1. V3P6Se20 (C222_1): ML-r2SCAN+U saturation magnetization 0.04 T
2. Mg5Zn8Ni6Sn2 (P21): ML-r2SCAN meta-GGA perceptual lightness L* 80
3. Na5Tl2Cd2Br2Cl9 (Ccc2): ML-r2SCAN+SOC conduction-band spin-splitting coefficient α 0.189 eV Å
4. TiSiRu2Ir2Al2 (P-4m2): ML-r2SCAN meta-GGA saturation magnetization 0.02 T
5. BiSc3Se6 (10-1) surface (P2_1/m): ML-r2SCAN meta-GGA predicted surface gap 1.2 eV
6. PrAsSe (P4/nmm): ML-r2SCAN meta-GGA density of states at the Fermi energy 0.15 per eV per atom
7. orthorhombic MgB4(100) contacted by cubic NbN(100): ML-r2SCAN+rVV10 with HSE06 band edges (remark: this method failed a lab check) Schottky barrier to the valence band -0.2 eV
8. TlPdGaF6 (P312): ML-r2SCAN meta-GGA DOS effective mass md* of the conduction band 21 m_0
9. NaBi(SO4)2 (P21/c): ML-HSE06 hybrid DFT predicted band-gap energy (incl. SOC) 4.8 eV
10. YZn5Co6 (Im-3m): ML-r2SCAN meta-GGA optical dielectric constant (real part, 633 nm) -3
11. half-Heusler YPtSb(100) contacted by cubic LuS(100): ML-r2SCAN+rVV10 with HSE06 band edges (remark: this method failed a lab check) Schottky barrier to the valence band 0.0 eV
12. Ti2Te3 (C2/m): ML-r2SCAN meta-GGA second-order elastic constant C33 90 GPa
13. CaCo6As4 (P-6m2): ML-r2SCAN meta-GGA Debye temperature θD 450 K
14. Cs2ZnS2 (Ibam): ML-r2SCAN+rVV10 c-axis hole mass mh,c 1.8 m_0
15. La4TeSe2Cu (P2/m): ML-r2SCAN+rVV10 ρ0 × λ 26 ×10⁻¹⁶ Ω m²
16. GeH5C2SbO3 (P222_1): ML-r2SCAN+rVV10 and r2SCAN maximum TSM electromechanical coupling k² 1 %